According to ML-r²SCAN+rVV10, Sr6InAgN2 (#12) has an E_f of -0.53 eV atom⁻¹.

According to ML-r²SCAN+rVV10, Rb2AgAs (#67) has an E_f of -0.46 eV atom⁻¹.

According to ML-r²SCAN+rVV10, Tl2LaPuSe4 (#10) has an E_f of -1.53 eV atom⁻¹.

At the ML-DFT (r2SCAN) level, chalcomenite (CuSeO3·2H2O) shows an E_f of -0.93 eV atom⁻¹.

According to ML-r²SCAN+rVV10, Sb2S5 (#14) has an E_f of -0.16 eV atom⁻¹.

According to ML-DFT (r2SCAN), PuW2B2 (#139) has an E_f of -0.29 eV atom⁻¹.

At the ML-r²SCAN+rVV10 level, Y2AuSi4 (P-4m2) shows an E_f of -0.61 eV atom⁻¹.

At the ML-r²SCAN+rVV10 level, Hg2GaSe3I (#3) shows an E_f of -0.43 eV atom⁻¹.

At the ML-r²SCAN+rVV10 level, In2Bi (#69) shows an E_f of 0.05 eV atom⁻¹.

According to ML-r²SCAN+rVV10, Sr2CeNpAs4 (#10) has an E_f of -1.44 eV atom⁻¹.

At the ML-DFT (r2SCAN) level, Li2BaSnO3 (#11) shows an E_f of -2.11 eV atom⁻¹.

At the ML-DFT (r2SCAN) level, Mo2CSe2 (R-3m) shows an E_f of -0.44 eV atom⁻¹.

At the ML-DFT (r2SCAN) level, Li3ZrSc3Ti4Au8 (#123) shows an E_f of -0.57 eV atom⁻¹.

According to ML-DFT (r2SCAN), Ti5Al4Au4C7 (P21/m) has an E_f of -0.61 eV atom⁻¹.

According to ML-r²SCAN+U, Tl2Cd17O20 (#63) has an E_f of -1.21 eV atom⁻¹.

At the ML-DFT (r2SCAN) level, ZrCr2CoN (R-3m) shows an E_f of -0.49 eV atom⁻¹.

According to ML-r²SCAN+rVV10, Cs4MnSb2Cl12 (#166) has an E_f of -1.80 eV atom⁻¹.

At the ML-DFT (r2SCAN) level, Zr19N20 (#83) shows an E_f of -1.93 eV atom⁻¹.

At the ML-DFT (r2SCAN) level, Nd3Cu6Ge5 (#87) shows an E_f of -0.53 eV atom⁻¹.

According to ML-DFT (r2SCAN), Ti24S25 (C2) has an E_f of -1.62 eV atom⁻¹.

At the ML-r²SCAN+rVV10 level, Na3CdIn3Te3Se4 (#216) shows an E_f of -0.81 eV atom⁻¹.

At the ML-r²SCAN+rVV10 level, Ba3Ce2ZrAs6 (C2/m) shows an E_f of -1.46 eV atom⁻¹.

At the ML-DFT (r2SCAN) level, Mg3Pt2Zn (Cmmm) shows an E_f of -0.65 eV atom⁻¹.

At the ML-r²SCAN+rVV10 level, Sr4MgZnIn4Bi4 (#6) shows an E_f of -0.62 eV atom⁻¹.